Estimates for ideal, clean interfaces

With ML-r2SCAN+rVV10, we obtain for cubic RbGeI₃(100) on orthorhombic RuGa₂(111) an ideal work of separation (W_sep) of 0.74 J m⁻².
With ML-r2SCAN+rVV10, we obtain for Co(0001) on AlF3(10−10) (rhombohedral trifluoride structure) (remark: this method failed a lab check: a work of adhesion's change between two substrates) a separation work of 0.72 J m⁻².
Calculations on marcasite-type CuSe₂(101) on TiO₂(110) [P4₂/mnm] with ML-r2SCAN+rVV10 (remark: this method failed a lab check: work of separation) yield an ideal work of separation (W_sep) of 0.25 J m⁻².
With ML-r2SCAN+rVV10, we obtain for tetragonal ZrS(001) on orthorhombic PtSi(011) an ideal work of separation (W_sep) of 1.09 J m⁻².
With ML-r2SCAN+rVV10, we obtain for tetragonal SrGa₄(112) on cubic SrPd₂(100) an ideal work of separation (W_sep) of 2.14 J m⁻².
With ML-r2SCAN+rVV10, we obtain for cubic Fe(110) on rhombohedral InBO₃(101̄4) (remark: this method failed a lab check: work of separation) an ideal work of separation (W_sep) of 1.61 J m⁻².
Calculations on tetragonal TeO₂(110) on rhombohedral YI₃(0001) with ML-r2SCAN+rVV10 yield an ideal work of separation (W_sep) of 0.21 J m⁻².
Calculations on Cmcm HfSi2(001) on Pbcn BiVO4(010) with ML-r2SCAN+rVV10 (remark: this method failed a lab check: work of separation) yield an ideal work of separation (W_sep) of 1.43 J m⁻².